Machine-learning estimates, not calculations

When AlInAs2 (001) [zincblende (100)]/ZnGa2O4 (100) is calculated with ML-estimated r2SCAN+rVV10, the work of separation is 1.56 J/m².
We ran ML-estimated r2SCAN+rVV10 on RbLuS2 (0001)/ZnSe (111)B and found that its work of separation is 0.83 J/m².
When P4/nmm PaAs2(001) on I4/mcm Mo2B(001) is calculated with ML-estimated r2SCAN+rVV10, the work of separation is 3.87 J/m².
We ran ML-estimated r2SCAN+rVV10 on Co2FeSi (111)/LaSn3 (110) and found that its work of separation is 3.03 J/m².